Learned estimates of DFT results for materials that may not exist.

CsScMo2O8 (P2/c), T = 300 K
functional: ML-DFT (r2SCAN)
median speed (heat carriers): 1.79 km/s

NiMg3O5 (P-6m2)
functional: ML-r2SCAN+U
largest spin moment within a sphere: 1.18 μB

GdHg8Zn7PSe8S7 (R3m)
functional: an ML model of an independent-particle absorption spectrum (r2SCAN+rVV10, shifted to HSE06's gap)
refractive index at 589 nm: 2.91

CdCaVF6 (Fddd), T = 300 K
functional: ML-r2SCAN+U
four phonon percent of heat carrying phonons scattering: 12.7